Estimates only: a machine-learned model predicted what each named method would give, and no value below is a calculation or measurement. Some random noise has been added.

ML-HSE06 puts the neutral complex binding energy for Bi at a site normally held by O next to As at a site normally held by O in hexagonal La2O3 at about 1.01 eV.
For the Li_i defect at the interface of ZrH on Si(110) (remark: an idealized interface), ML-r2SCAN gives the solute segregation energy (energy with the dopant at its preferred interface site less that with it in the semiconductor) as -0.5 eV.
If ML-HSE06 is used for bulk 2H-MoS2 containing a single H interstitial and interstitial H as nearest neighbours (remark: all defects neutral), the resulting pairwise binding energy is about 1.09 eV.
Method: ML-HSE06; property: binding energy (neutral pair relative to its separate neutral parts, positive if bound); structure: a complex of an extra H atom between lattice sites and substitutional Pt on the Cd site at nearest-neighbour separation in zinc-blende CdTe; value: about 1.75 eV.
Method: ML-r2SCAN; property: work of separation; structure: Ag(111) deposited over 3.1 Ti atoms per square nanometre on Al-ended 211 MAX-type Ti2AlC(0001) (remark: not checked against measurements); value: 2.2 J/m2.
This section concerns the HfN/Si(110) interface with the Li_i defect (remark: an idealized interface), whose segregation energy (dopant energy at the best interface site minus that inside the semiconductor) in ML-r2SCAN is about -0.67 eV.
Evaluating the interfacial segregation energy for a single Be atom replacing Si at the buried interface of Pb-covered Si(110) (remark: an idealized interface) with ML-r2SCAN gives -1.47 eV.
Checked the ML-r2SCAN+rVV10 relaxed film-substrate work of separation for the Pt(001)/antifluorite-type Li2O(110) junction incorporating O at 2.3 atoms per nm² (remark: this method failed a lab check: a work of adhesion's change between two substrates) and got about 1.55 J/m².
For one C atom in place of a host O atom and W at an interstitial site on neighbouring sites in rutile TiO2, ML-HSE06 gives the pair dissociation energy (energy needed to split the neutral pair into isolated neutral defects) as about 3.8 eV.
According to ML-r2SCAN, the energy of segregation (dopant at the optimal interface site minus dopant in the semiconductor) for Er5Si3 on Si(111) with the S interstitial at the interface (remark: an idealized interface) equals about -7.7 eV.
The ML-HSE06 pairing energy (isolated neutral defects minus neutral pair, positive if bound) for one P atom in place of a host C atom and an interstitial Sc atom side by side in 4H-SiC is 0.9 eV.
We report the ML-r2SCAN segregation energy (final minus initial energy as the dopant leaves the semiconductor interior for the best interface site) for the CoSi/Ge(001) interface with B at a site normally held by Ge (remark: an idealized interface) as about -0.2 eV.
Within the ML-r2SCAN+rVV10 approximation, the relaxed work of separation (impurity left on the energetically preferred surface) for Cr(110) on baddeleyite-type ZrO2(111) with 1.2e15 S atoms per square centimetre where the two meet (remark: this method failed a lab check: a work of adhesion's change between two substrates) takes the value 0.5 J/m2.
Going by ML-HSE06, the defect binding energy (pair and separate parts all uncharged, positive means bound) for a substitutional Ti atom and the Co_i defect on neighbouring sites in Si should be about 0.88 eV.
As for a single W interstitial directly beside an extra C atom between lattice sites in cuprite Cu2O, the pairing energy (isolated neutral defects minus neutral pair, positive if bound) with ML-HSE06 comes out at 3.0 eV.
The ML-r2SCAN+rVV10 prediction for the work of separation (relaxed separated slabs minus the joined interface, per unit area, with the impurity on its preferred side) of an interface holding 6.9e14 N atoms per square centimetre between Sn(100) and B-ended aluminium diboride-type HfB2(0001) (remark: this method has passed no lab check, and failed one on pairs that react) is 1.9 J/m2.
